Surrogate-model predictions for real and hypothetical materials:

When orthorhombic Bi1 Ga1 Sr2 Te5 (space group Cmc21, no. 36) is calculated with ML-r2SCAN+rVV10, the bulk modulus B is 34.0 GPa.
When a film of fcc aluminum(100) on cubic gallium arsenide (111)B is calculated with ML-r2SCAN+rVV10 with HSE06 band edges (remark: this method failed a lab check), the n-type Schottky barrier height is 0.87 eV.
When a (10-1)-oriented monoclinic Ca2 Mg1 O3 surface (space group P21/m, no. 11) is calculated with ML-PBEsol, the IP is 4.34 eV.
When tetragonal Ca12 S7 Se8 Sn3 (space group P4/mmm, no. 123) is calculated with ML-r2SCAN+rVV10, the mh is 0.179 m_0.
When a (111)-oriented orthorhombic Ca2 Sc3 Se8 Y3 surface (space group Pbcn, no. 60) is calculated with ML-r2SCAN+D4, the γ_surf is 0.81 J m⁻².
We ran ML-r2SCAN+rVV10 on orthorhombic As2 Ge1 O7 (space group Pnn2, no. 34) and found that its mh is 6.2 m_0.
We ran ML-r2SCAN+rVV10 on monoclinic C16H32N2O9 (space group C2, no. 5) and found that its mh is 11.8 m_0.
We ran ML-r2SCAN+rVV10 with HSE06 band edges on a monoclinic zinc tungstate (010)/cubic zinc sulfide (110) junction and found that its VBO (ZnWO4 relative to ZnS) is -1.83 eV.
When a (131)-oriented orthorhombic Fe1 Pd2 Pt2 Rh1 surface (space group Pmc21, no. 26) is calculated with ML-r²SCAN, the work function is 5.15 eV.
We ran ML-r2SCAN+rVV10 on a (111)-oriented monoclinic In7 Lu1 S16 Sn8 surface (space group Cm, no. 8) and found that its γ_surf is 0.38 J m⁻².
We ran ML-r²SCAN on orthorhombic O6 Os2 Pt1 (space group Immm, no. 71) and found that its bulk modulus B is 268 GPa.
We ran ML-r²SCAN on tetragonal Os1 V2 W2 (space group I4/mmm, no. 139) and found that its plasma frequency ωp is 5.08 eV.
We ran ML-HSE06 on triclinic C8 N32 Si15 W1 (space group P1, no. 1) and found that its predicted energy band gap is 1.89 eV.
When CoMnCrO4 (space group Imma) is calculated with ML-HSE06, the predicted energy band gap is 2.97 eV.
When a (110)-oriented tetragonal In2 S4 Zn1 surface (space group I-4, no. 82) (from the bulk band edges) is calculated with ML-r²SCAN, the IP is 6.86 eV.
We ran ML-r2SCAN+rVV10 on a (011)-oriented monoclinic Ga1 Ni2 Sn1 surface (space group P21, no. 4) and found that its γ_surf is 1.30 J m⁻².
We ran ML-r²SCAN on tetragonal Au2 Pt2 Sn1 (space group P4/mbm, no. 127) and found that its shear modulus G is 26.0 GPa.
When hexagonal Ba3 Cr2 H12 Sr1 (space group P-6, no. 174) is calculated with ML-r²SCAN, the intrinsic resistivity at 300 K is 107 μΩ·cm.
When Ba16Y144PN15 (space group R3m) is calculated with ML-HSE06, the predicted energy band gap is 0.00 eV.
We ran ML-r2SCAN+rVV10 on the (211) surface of Be2ScGa (space group P4/mmm) and found that its work function is 3.80 eV.
When cubic Fe4 Hf1 La1 (space group F-43m, no. 216) is calculated with ML-r²SCAN, the plasma frequency ωp is 2.89 eV.
We ran ML-r2SCAN+rVV10 with HSE06 band edges on monolayer ZrS3 on Fe(100) (remark: this method failed a lab check) and found that its n-type Schottky barrier height is 0.17 eV.
When hexagonal Co2 Ga3 S15 Sm6 (space group P63/mmc, no. 194) is calculated with ML-r²SCAN, the average electron effective mass is 6.0 m_0.
When the Mg3La/AlGaN2(000-1) contact is calculated with ML-r²SCAN, the interfacial energy σ is -0.01 J m⁻².